Formula  Symmetry  System  Theory  Result
As6Ca6CsNa3Rb2  P1  -  ML-r2SCAN+rVV10  E_CB2 − E_CB1 0.56 eV
EuSiI3  Cmcm  -  ML-r2SCAN+rVV10 shifted to the HSE06 gap  RI at 589 nm 2.45
Ca5ClCr3O12  P63  T = 300 K  ML-r2SCAN+U  median relaxation time of heat-carrying phonons 3.11 ps
FeO6PaSr  C2  -  ML-DFT-r2SCAN  μ_0M_s 0.162 T
Cs9K6Na7P10Au8  Pm  -  ML-r2SCAN+rVV10 shifted to the HSE06 gap  n_c(589 nm) 3.33
Pd8Ti2Y  C2/m  -  ML-DFT-r2SCAN  dip reflectivity R_dip 51.4 %
Al6Au11Li8Sr9  P4/mmm  -  ML-DFT-r2SCAN  elastic tensor component C44 20.8 GPa
Fm-3m SrS(100) on Immm CsS(101), fit 2  -  -  ML-r2SCAN+rVV10  shortest interatomic distance across the interface 3.18 Å